{"compound": "FeGaNiV", "space_group": "F-43m, #216", "system": "(1 1 0) surface plane", "method": "ML-DFT (r2SCAN)", "surface energy [J/m2]": 2.15}
{"compound": "CoFeHfZr", "space_group": "F-43m, #216", "method": "ML-DFT (r2SCAN)", "plasma frequency [eV]": 4.43}
{"compound": "Bi2CaMg2", "space_group": "P-3m1, #164", "system": "Hf substitutional on Bi (HfBi)", "method": "ML-hybrid DFT (HSE06)", "remark": "further charges may be stable", "transition level above valence band (+1/0) [eV]": 0.09}
{"compound": "ScSe4Y2", "space_group": "Imma, #74", "system": "(1 0 1) surface plane", "method": "ML-RPBE", "adsorption energy of C by RPBE [eV]": 3.61}
{"compound": "GeO2-TiO2-TeO2-HfO2 glass (21 mol% TiO2, 19 mol% TeO2 and 5 mol% HfO2, balance GeO2)", "method": "ML-r²SCAN+rVV10", "remark": "a learned potential made the glass", "Young's modulus [GPa]": 60}
{"compound": "CoGe8Ir6La4Pt7", "space_group": "I212121, #24", "method": "ML-DFT (r2SCAN)", "estimated band gap [eV]": 0.00}
{"compound": "P3SiW", "space_group": "P3m1, #156", "system": "vacancy on the W sublattice (VW), in the growth that favours it most", "method": "ML-r²SCAN with HSE06 band edges", "remark": "further charges may be stable", "formation energy with Fermi level in mid gap [eV]": 3.36}
{"compound": "Cu2NiZn", "space_group": "I-4m2, #119", "system": "single Ni ↔ Cu site swap, charge: 0", "method": "ML-DFT (r2SCAN)", "energy to exchange two nearby atoms [eV]": 0.11}
{"compound": "crystalline ScTaN2 on amorphous HfO2", "method": "ML-DFT (r2SCAN)", "remark": "a learned potential made the glass; this method failed a lab check", "effective work function [eV]": 3.55}
{"compound": "AgPS", "space_group": "Pnma", "system": "Cl on S's site", "method": "ML-DD-RSH-CAM", "remark": "further charges may be stable", "transition level above valence band (+1/0) [eV]": 0.43}
{"compound": "amorphous Hf0.8Ti0.2O2 on 4H-SiC", "method": "ML-r²SCAN with hybrid band edges", "remark": "a learned potential made the glass; this method failed a lab check", "electron barrier [eV]": 0.38}
{"compound": "InSnZn3", "space_group": "P2/m, #10", "method": "ML-DFT (r2SCAN)", "plasma frequency [eV]": 7.49}
{"compound": "PtSb/HfO2", "method": "ML-DFT (r2SCAN)", "remark": "a learned potential made the glass", "unrelaxed work of separation [J/m²]": 0.22}
{"compound": "ZrO2-Bi2O3 glass (molar ratio 88.3:11.7)", "method": "ML-r²SCAN+rVV10", "remark": "a learned potential made the glass", "Young's modulus [GPa]": 114}
{"compound": "amorphous Si14Ga18S68", "method": "ML-DFT (r2SCAN)", "remark": "a learned potential made the glass", "static dielectric constant": 7.01}
{"compound": "Th3(SeO4)2(OH)5·2H2O", "space_group": "P1, #1", "method": "ML-hybrid DFT (HSE06)", "electronic permittivity": 2.99}
{"compound": "AgAl", "space_group": "Cmcm, #63", "system": "(1 3 1) surface plane", "method": "ML-DFT (r2SCAN)", "surface energy [J/m2]": 0.85}
{"compound": "CoInMnNi", "space_group": "P4/mmm, #123", "method": "ML-r²SCAN, from the Fermi surface", "mean plasma frequency [eV]": 5.46}
{"compound": "Al(001) on CaWO4(112) (scheelite structure)", "method": "ML-r²SCAN+rVV10", "remark": "this method failed a lab check", "work of separation [J/m²]": 0.63}
{"compound": "SiO2-doped GeO2 glass (18 mol% SiO2)", "method": "ML-r²SCAN+rVV10", "remark": "a learned potential made the glass", "density [g/cm³]": 3.36}
{"compound": "VPd3–In2AsP(001) interface", "method": "ML-DFT (r2SCAN)", "interface energy [J/m²]": 0.11}
{"compound": "Sb42Ge41Te9S8 glass", "method": "an ML model of a learned potential", "density [g/cm³]": 5.38}
{"compound": "CuPd(110) deposited on ZnTiO3(10−14)", "method": "ML-r²SCAN+rVV10", "remark": "this method failed a lab check", "work of separation [J/m²]": 1.24}
{"compound": "LiSrAsO4", "space_group": "P63", "system": "Co on Li's site", "method": "ML-DD-RSH-CAM", "remark": "further charges may be stable", "transition level above valence band (0/-1) [eV]": 7.98}